Calculated results with some random noise added

At the approximate HSE06 level, a complex of a single Ta atom replacing Hf and the S_O substitutional defect at nearest-neighbour separation in monoclinic HfO2 (space group P21/c) (remark: a level of S_O–Ta_Hf may be missing) shows a transition level above valence band (+1/0) of 4.53 eV.
At the approximate HSE06 level, a Ga atom occupying an Al site paired with Y at an Al site in wurtzite AlN shows a ε(+1/0) above the valence band maximum of 0.11 eV.
At the approximate HSE06 level, Al at a site normally held by C as a nearest neighbour of one As atom in place of a host C atom in C (space group Fd-3m) (remark: at or just beyond a band edge in HSE06) shows a transition level below conduction band (0/-2) of -0.05 eV.
According to approximate HSE06, P migration by the interstitial mechanism in GeO2 (space group P3121) (α-quartz, charge -1) (remark: In r2SCAN a form with the displaced host atom further from the guest, or the host further rearranged, lies up to 0.3 eV below the lowest compact form) has a migration enthalpy (in all three dimensions) of 1.7 eV.
At the approximate HSE06 level, Mg at a site normally held by Al as a nearest neighbour of Y occupying one Al site in alpha-Al2O3 (space group R-3c) shows a E_C − ε(+2/+1) of 7.62 eV.
According to approximate HSE06, the first-neighbour pair formed by the V_Ga defect and the Si_Ga substitutional defect in In0.5Ga0.5As, with In and Ga in alternate (001) planes (the real alloy is mostly random) (remark: Si_Ga–v_Ga can rearrange into a lower defect; v_Ga can rearrange into a lower defect) has a binding energy (positive if they attract) (Fermi level at the valence band's top) of 0.22 eV.
According to approximate HSE06, the In_Zn-S_O complex in wurtzite ZnO has a Fermi-level-dependent binding energy at the conduction band's bottom of 0.25 eV.
According to approximate HSE06, a complex of the Li_Mg substitutional defect and the N-on-O substitution at nearest-neighbour separation in rock-salt MgO has a (-1/-2) level measured from the valence band maximum of 3.71 eV.